Approximate values from a learned model for materials that may not exist.

| compound | symmetry | case | theory | remark | result |
|---|---|---|---|---|---|
| C11H21IO4 | P21 | - | ML-r²SCAN+rVV10 | - | electron band mass 6 m_e |
| LaCrCo3Si3Rh4 | P4/mmm | - | ML-DFT (r2SCAN) | - | rigidity modulus 85 GPa |
| GaN(101̄0)/Nb₃Sn interface | - | - | ML-r²SCAN with HSE06 band edges | this method failed a lab check | barrier height ΦBn 0.9 eV |
| CdZnTe₂(001)/TiCu interface | - | - | ML-r²SCAN with HSE06 band edges | this method failed a lab check | barrier height ΦBn 0.6 eV |
| ZrNi2Ga on 4H-SiC(0001) | - | - | ML-r²SCAN with HSE06 band edges | this method failed a lab check | barrier height ΦBn 1.1 eV |
| Ga₀.₄₂Zn₀.₄₂Zr₀.₁₆O₁.₃₇ glass | - | - | ML-r²SCAN+rVV10 | a learned potential made the glass | Young modulus 104 GPa |
| Zr | P63/mmc | dilute Ru solute | ML-DFT (r2SCAN) | - | solution enthalpy referenced to the pure solute element 0.4 eV |
| Ti5N4 | I4/m | (121) surface | ML-DFT (r2SCAN) | - | surface energy σ 1.7 J m⁻² |